Estimates for ideal, clean interfaces

| compound | functional | remark | W_sep [J/m2] |
|---|---|---|---|
| SrMoO₃(110) covered by NiAl(110) | estimated r2SCAN+rVV10 | this method has passed no lab check, and failed one on pairs that react | 1.49 |
| Pnma NaMgF3(001) on R3m MoS2(0001) | estimated r2SCAN+rVV10 | - | 0.24 |
| Al(111) with a Be(0001) overlayer | estimated r2SCAN+rVV10 | - | 2.15 |
| Er₂O₂Se(0001) with a HfB₂(0001) overlayer | estimated r2SCAN+rVV10 | this method failed a lab check: work of separation | 2.52 |
| MoC(101̄0) with an IrGe(101) overlayer | estimated r2SCAN+rVV10 | - | 3.57 |
| WO₃(010) covered by NiAl(110) | estimated r2SCAN+rVV10 | this method failed a lab check: a work of adhesion's change between two substrates | 1.26 |
| PrScO₃(001) with a cubic GeTe(110) overlayer | estimated r2SCAN+rVV10 | - | 0.96 |
| ZnCN₂(110) with a CuS(0001) overlayer | estimated r2SCAN+rVV10 | this method failed a lab check: work of separation | 0.6 |
| N-terminated Ti₃AlN(001) covered by Pd(111) | estimated r2SCAN+rVV10 | this method has passed no lab check, and failed one on pairs that react | 4.1 |
| MgO(001) covered by Li(110) | estimated r2SCAN+rVV10 | this method failed a lab check: a work of adhesion's change between two substrates | 0.76 |
| LaCuO₃(011̄2) with a NbIr₃(110) overlayer | estimated r2SCAN+rVV10 | - | 4.75 |
| LaOF(001) with a ZrRu(100) overlayer | estimated r2SCAN+rVV10 | this method failed a lab check: work of separation | 1.49 |
| Fm-3m Ag(111) on P63mc MoN(10-11) | estimated r2SCAN+rVV10 | - | 2.14 |
| CoSi₂(110) with a Ta₂N(0001) overlayer | estimated r2SCAN+rVV10 | - | 5.12 |
| CsBr(110) with a Mo₃Si(110) overlayer | estimated r2SCAN+rVV10 | this method failed a lab check: work of separation | 0.75 |
| NiGe(101) with a NbRh₃(110) overlayer | estimated r2SCAN+rVV10 | - | 4.11 |